Estimates, from a fitted model

Columns: ML-estimated bandgap [eV]; ML-estimated ε_∞; ML-estimated atomic volume [Å³]; ML-estimated Debye θ [kelvin]
cubic PbCd2AgSe4 (space group #216) | 0.94 9.2 27.0 162
Cd3S2I2 | 2.61 5.3 28.9 153
RuSi0.6Ge0.4 | 0.23 28.2 13.33 440
NbNaSr3S6 | 2.22 5.4 24.1 267
CaNbPS2 | 0.87 11.3 20.1 335
LaCsSiS4 | 4.03 4.58 27.8 208
CuGa0.9In0.1Te2 | 1.26 9.7 27.2 224
YbNaSb2S6 | 1.31 7.6 23.6 218
FeNaRb2Cl6 | 2.20 3.03 26.3 211
Cd3.5Mg0.5Sb2I3 | 1.73 7.4 33.2 141
Ag2In2SeO7 | 2.49 3.90 13.77 289
Br7Al | 2.41 3.83 34.7 108
SmNa3B2O6 | 5.24 2.74 12.17 437
MoHfSe4 | 0.69 13.1 22.0 209
CrMn0.25Mg0.75O4 | 1.83 4.16 13.10 466
rhombohedral Bi1.9Sb0.1Te1.7Se1.3 (space group #166) | 0.25 29.1 31.4 167
Ga2BiLaO6 | 3.03 4.57 12.96 375
Ge9BAsP12 | 1.26 11.2 20.5 360
SrAgO0.25S0.75F | 2.56 4.37 18.00 276
Sr3Ho2P4S15.92Se0.08 | 3.08 5.0 23.5 263
AlBa2S4 | 3.45 4.67 26.8 235
CuGa0.8In0.2Se2 | 1.50 7.8 22.3 252
Hg2GaSc3S8 | 1.82 6.8 21.6 257
Ge0.49Si0.51S | 1.99 6.9 22.3 271
Ag5Tl2P3O13 | 2.48 3.68 13.35 239
Nd2SiPbSe6 | 1.65 8.5 26.0 205
orthorhombic Ba1.5Sr1.5GeO (space group #74) | 0.70 12.6 28.3 236
Na2Mn2GeS6 | 2.35 4.67 22.7 257
TlBi0.95Cr0.05SeS | 0.32 16.3 27.5 156
Ba0.25Sr0.75GeN2 | 3.24 4.90 15.17 408
NaBiS3Pb | 1.04 10.4 24.8 206
In3Si2S8Br | 2.79 5.3 23.8 229